PuHg3As3Br3F22 (Fddd) | ML-HSE06 | predicted band gap 1.94 eV
TiWN<sub>4</sub>H<sub>2</sub> (No. 6) | ML-HSE06 | predicted band gap 2.10 eV
Li<sub>3</sub>Sc<sub>2</sub>Pd<sub>2</sub>Zn<sub>3</sub>Sb<sub>5</sub> (No. 36) | ML-HSE06 | predicted band gap 0.11 eV
LuHg<sub>3</sub>TeBr<sub>7</sub> (No. 12) | ML-HSE06 with spin-orbit coupling | predicted band gap 2.97 eV
Tl<sub>2</sub>Ag<sub>2</sub>ThSe<sub>4</sub> (No. 12) | ML-HSE06 | predicted band gap 1.77 eV
CuNp<sub>2</sub>O<sub>4</sub> (No. 15) | ML-HSE06 | predicted band gap 1.59 eV
Nb<sub>15</sub>VOsN<sub>21</sub> (No. 107) | ML-HSE06 | predicted band gap 0.00 eV
Cs<sub>2</sub>Y<sub>5</sub>Sc<sub>5</sub>Se<sub>16</sub> (No. 12) | ML-DD-r2SCANH with spin-orbit coupling | predicted band gap 2.58 eV
AuCdO<sub>4</sub> (No. 12) | ML-HSE06 | predicted band gap 1.50 eV
TlTi2NpO7 (C2) | ML-HSE06 | predicted band gap 2.68 eV
Cu<sub>3</sub>LuF<sub>8</sub> (No. 21) | ML-HSE06 | predicted band gap 0.00 eV
Sc<sub>4</sub>NS<sub>3</sub> (No. 65) | ML-HSE06 | predicted band gap 0.00 eV
CoTiO<sub>3</sub> (No. 10) | ML-HSE06 | predicted band gap 3.32 eV
MgGa<sub>2</sub>Sn<sub>2</sub> (No. 164) | ML-HSE06 | predicted band gap 0.00 eV
LiRhSiO₄ (Pnma) | ML-G0W0 with spin-orbit coupling | predicted band gap 3.61 eV
V<sub>3</sub>Cu<sub>3</sub>As<sub>3</sub>Pb<sub>3</sub>O<sub>16</sub> (No. 2) | ML-HSE06 | predicted band gap 2.37 eV
Na<sub>3</sub>TaTe<sub>4</sub> (No. 15) | ML-HSE06 | predicted band gap 1.62 eV
Hf2Se3 (R-3) | ML-HSE06 | predicted band gap 0.00 eV
Ni<sub>2</sub>Zn<sub>2</sub>Ge (No. 164) | ML-HSE06 | predicted band gap 0.00 eV
Si<sub>2</sub>NbVB<sub>4</sub>O<sub>6</sub>C<sub>4</sub> (No. 149) | ML-HSE06 | predicted band gap 1.51 eV
Li2(OH)I (Pnma) | ML-HSE06 | predicted band gap 5.51 eV
GaAl3P4 (Pm) | ML-GW (G0W0@HSE06) | predicted band gap 2.78 eV
MnCr(PO4)2 (P21/m) | ML-GW (G0W0@r2SCAN) | predicted band gap 2.93 eV
Co<sub>7</sub>BeGe<sub>16</sub>O<sub>40</sub> (No. 1) | ML-HSE06 | predicted band gap 3.18 eV